Estimates, from a fitted model

Columns: ML-estimated band-gap energy [electron-volts]; ML-estimated Knoop hardness [HV]; ML-estimated formation enthalpy [eV/atom]; ML-estimated total thermal conductivity [W/(m K)]
V0.58Mo0.42O2 is 0.55, 1115, -2.3, 5.4
Fe2I3.75Cl0.25O13 is 2.4, 308, -0.63, 1.9
Rb1.88K0.12NbAgSe4 is 2.1, 109, -1.0, 0.65
HgFe2Se4 is 0.55, 139, -0.34, 2.0
RbClO2F2 is 6.8, 61, -1.1, 0.70
FeNi0.75O2Zn0.25 is 2.5, 599, -1.5, 5.2
Pr4Cd3O10 is 3.3, 601, -2.7, 2.4
Cs0.2K0.8PbCl3 is 3.5, 40.5, -1.6, 0.42
Tb4GaBiSe8.8S0.2 is 1.4, 309, -1.6, 0.61
PPb3O5F is 3.9, 267, -1.9, 0.9
Li2Mo3P2O15 is 3.2, 450, -2.2, 2.8
LaMg0.02Zn2.98P3 is 0.40, 438, -0.74, 2.7
NaGe2Cd2B3O11 is 4.4, 750, -2.2, 3.1
CuSbSe1.9S0.1 is 1.1, 186, -0.25, 1.2
strontium thiogallate is 4.0, 276, -1.4, 2.1
TiGeSe4 [Cmc21] is 0.8, 248, -0.77, 1.2
Ba1.96Sr0.04YNbO6 [Fm-3m] is 3.8, 736, -3.4, 3.1
Pr2Al2ZnO7 is 5.3, 1191, -3.4, 2.9
VFe(SeO4)2 is 2.1, 458, -1.5, 2.2
Cs0.8Rb0.2SmTe2 is 2.1, 130, -1.6, 1.0
La5.92Nd0.08Pt2O5Se8 is 1.0, 371, -2.3, 1.8
BaS0.9Se0.1 is 3.6, 196, -2.4, 3.1
Mg0.01Ni2.99V2O8 is 2.3, 841, -1.9, 5.5
La0.02Zn0.98O is 3.3, 481, -1.8, 21